| crystal | space group | method | result |
|---|---|---|---|
| C₁₁H₁₂ClFN₂O₂ | P-1 | ML-r²SCAN+rVV10 | effective mass (holes) 9.9 m_e |
| La₃As₂O₁₀ | P1 | ML-r²SCAN+U | effective mass (holes) 10.4 m_e |
| K2Li4Gd4S9 | C2/m | ML-r2SCAN | effective mass (holes) 1.41 m_e |
| MnDy₂BaO₅ | Pnma | ML-r²SCAN+U | effective mass (holes) 17.5 m_e |
| Y₃Te₂SBr₃ | P3₁21 | ML-r²SCAN+rVV10 | effective mass (holes) 1.03 m_e |
| Ti₄K₂O₉ | P1 | ML-r2SCAN | effective mass (holes) 14.1 m_e |
| SnTi₅GeO₁₃ | Immm | an ML model of a calculation of effective masses (r²SCAN on HSE06's structure, without spin-orbit coupling) | avg. m_h* 2.24 m_e |
| Rb₂GaN₁₂ | Pca2₁ | ML-r2SCAN | effective mass (holes) 20.1 m_e |